Task: estimate the ML-r2SCAN+rVV10 result for monoclinic YTaO4(001) covered by cubic CoSi2(111) (remark: this method failed a lab check).
Answer: work of separation 1.15 J/m²